Surrogate-model predictions

Formula & Functional & W$_{sep}$ [J/m2] \\
\hline
cubic AuZn(111) on fcc Pt(111) & surrogate r²SCAN+rVV10 & 3.4 \\
hexagonal Nb$_{2}$GaC(0001) on orthorhombic Fe$_{3}$Al$_{2}$Si$_{4}$(001) & surrogate r²SCAN+rVV10 & 4.57 \\